According to ML-r2SCAN+rVV10, amorphous Si21.4B16.2O53.1N9.4 (remark: a learned potential made the glass) has a Young's modulus of 59 GPa.
At the ML-r²SCAN level, amorphous NiWMgB (atomic ratio Ni:W:Mg:B = 27:13:12:48) (remark: a learned potential made the glass; the modulus is about 15% above a fully relaxed glass's) shows a Young's modulus of 186 GPa.
According to ML-r2SCAN+rVV10, amorphous Al67Ge33 oxynitride with 32% N (remark: a learned potential made the glass) has a Young's modulus of 156 GPa.
According to ML-r2SCAN+rVV10, amorphous Bi70Y30 oxide (remark: a learned potential made the glass) has a Young's modulus of 51 GPa.
At the ML-r2SCAN+rVV10 level, amorphous Zn23.6Si10.2W5.5O60.6 (remark: a learned potential made the glass) shows a Young's modulus of 70 GPa.
According to ML-r2SCAN+rVV10, amorphous Si22.6Ti9.6Zr3.2O52.3N12.3 (remark: a learned potential made the glass) has a Young's modulus of 100 GPa.
According to ML-r2SCAN+rVV10, amorphous Si22.5P7.6Ca3O66.9 (remark: a learned potential made the glass) has a Young's modulus of 59 GPa.
At the ML-r2SCAN+rVV10 level, amorphous CrH (atomic ratio Cr:H = 47:53, density 1.543 g/cm³) (remark: a learned potential made the glass) shows a Young's modulus of 85 GPa.
At the ML-r2SCAN+rVV10 level, amorphous Si29.9Al10.5O28N31.6 (remark: a learned potential made the glass) shows a Young's modulus of 178 GPa.
According to ML-r2SCAN+rVV10, amorphous Si19.8Al8.6B7.6O64 (remark: a learned potential made the glass) has a Young's modulus of 63 GPa.
According to ML-r2SCAN+rVV10, amorphous GeSeS (atomic ratio Ge:Se:S = 11:34:55) (remark: a learned potential made the glass) has a Young's modulus of 11 GPa.
At the ML-r2SCAN+rVV10 level, amorphous AsTeS (atomic ratio As:Te:S = 36:20:44) (remark: a learned potential made the glass) shows a Young's modulus of 16 GPa.
At the ML-r2SCAN+rVV10 level, amorphous Hf28Ta3.6La1.3O67.1 (remark: a learned potential made the glass) shows a Young's modulus of 142 GPa.
According to ML-r2SCAN+rVV10, amorphous Al18.7P10.4Si4.3K2.5O64 (remark: a learned potential made the glass) has a Young's modulus of 71 GPa.
According to ML-r2SCAN+rVV10, amorphous Si78Ni22 oxynitride with 64% N (remark: a learned potential made the glass) has a Young's modulus of 174 GPa.
At the ML-r2SCAN+rVV10 level, amorphous Al21.3Sc15.9K4.6O58.2 (remark: a learned potential made the glass) shows a Young's modulus of 112 GPa.
At the ML-r2SCAN+rVV10 level, amorphous Hf49Al28Lu23 oxide (remark: a learned potential made the glass) shows a Young's modulus of 142 GPa.
At the ML-r2SCAN+rVV10 level, amorphous B60N40 at 3.463 g/cm³ (remark: a learned potential made the glass) shows a Young's modulus of 711 GPa.
According to ML-r2SCAN+rVV10, amorphous Al33.1Si9.9O32.5N24.5 (remark: a learned potential made the glass) has a Young's modulus of 188 GPa.
According to ML-r2SCAN+rVV10, amorphous Y53Si47 oxide (remark: a learned potential made the glass) has a Young's modulus of 96 GPa.
At the ML-r2SCAN+rVV10 level, amorphous Ge27Y12Se35Sn26 (remark: a learned potential made the glass) shows a Young's modulus of 39 GPa.
According to ML-r2SCAN+rVV10, amorphous Si59Al27B14 oxynitride with 41% N (remark: a learned potential made the glass) has a Young's modulus of 142 GPa.
According to ML-r2SCAN+rVV10, amorphous Si59Ge21Ta12P8 oxide (remark: a learned potential made the glass) has a Young's modulus of 61 GPa.
According to ML-r2SCAN+rVV10, amorphous B28.4Ga11.6O60 (remark: a learned potential made the glass) has a Young's modulus of 47 GPa.